Approximate values from a learned model for known or invented materials.

With ML-r2SCAN+rVV10, we obtain for SrGaBS2O2 (space group P2) a predicted band gap including spin-orbit coupling of 3.60 eV.
Calculations on V3Ru2Rh (space group P4/mmm) with ML-r²SCAN yield a wavelength at the reflectance minimum of 546 nm.
With ML-r²SCAN, we obtain for ZrAu2Ga2 (space group I4/mmm) a DOS at the Fermi level of 0.372 per eV per atom.
Calculations on Ni5Ir3 (space group Cmmm) with ML-r²SCAN yield an ε″(633 nm) of 30.9.
With ML-r2SCAN+U, we obtain for MgNi2F6 (space group P-31m) a largest phonon frequency in the Brillouin zone of 545 cm^-1.
Calculations on TlCr3(MoO4)2(OH)6 (space group R-3m) with ML-r2SCAN+U yield a mh* (ab plane) of 4.9 m_0.
Calculations on Sc6Te3Se2S (space group C2/m) with ML-r²SCAN yield a magnetic moment of 0.000 μB per atom.
With ML-r²SCAN, we obtain for MnTcNi4Rh10 (space group P-6m2) an interband contribution to ε2 at 1.5 eV of 50.0.
With ML-r²SCAN, we obtain for La2AuIr3Sn4 (space group P-4m2) a cohesive energy (E_coh) of 5.22 eV/atom.
With ML-r²SCAN, we obtain for Y2YbNb (space group Cmmm) a ρλ figure of merit along the worst transport axis of 27.2 ×10⁻¹⁶ Ω m².
With ML-r2SCAN+rVV10 with HSE06 band edges, we obtain for a hexagonal close-packed Lu (10-10)/tetragonal BaMoO4 (001) stack (remark: this method failed a lab check) a p-type barrier height of 4.97 eV.
With ML-r²SCAN, we obtain for ZrFePdTi (space group I-4m2) a spectral width of the hyperbolic regime of 0.000 eV.